| formula | space group | case | method | remark | result |
|---|---|---|---|---|---|
| Fe(110) on Sc2Si2O7(110) (thortveitite structure) | - | - | ML-r2SCAN+rVV10 with HSE06 band edges | - | ΦBn 1.82 eV |
| amorphous P11Te15Se74 (at.%) | - | - | ML-r2SCAN+rVV10 | a learned potential made the glass | energy of formation from the elements 0.08 eV per atom |
| triclinic Na2Mn(SO3)2·2H2O | P-1, triclinic | - | ML-r2SCAN and r2SCAN+rVV10 | - | high-frequency dielectric constant 2.52 |
| SnNbO(PO4) | P-1 | - | ML-HSE | - | high-frequency dielectric constant 4.63 |
| monolayer HfSe2/TiN(100) | - | - | ML-r2SCAN+rVV10 with HSE06 band edges | this method failed a lab check | ΦBn 0.14 eV |
| orthorhombic In9Mg2Nd | P21212, orthorhombic | neutral vacancy on the magnesium sublattice (V(Mg)), under magnesium-rich conditions | ML-r²SCAN | - | defect formation enthalpy ΔHf 0.43 eV |
| amorphous Ge21Si7As21Se51 (at.%) | - | - | ML-r2SCAN+D3 | a learned potential made the glass | form. energy -0.14 eV per atom |
| monoclinic Ir2NbS3 | P21/m, monoclinic | - | ML-r²SCAN | - | ρ(300 K) 120 micro-ohm cm |
| KSiReN4 | R-3m | - | ML-r2SCAN+rVV10 | - | E_f -0.57 eV per atom |
| C3H10BF4N | P21/m | - | ML-r2SCAN+rVV10 | - | effective mass of electrons 0.97 m_e |
| cubic Zn2AuMg | F-43m, cubic | - | ML-r2SCAN, from the Fermi surface | - | mean free-carrier plasma frequency ωpl 8.72 eV |
| orthorhombic NiAlZr2 | Amm2, orthorhombic | - | ML-r²SCAN | - | E_f -0.44 eV per atom |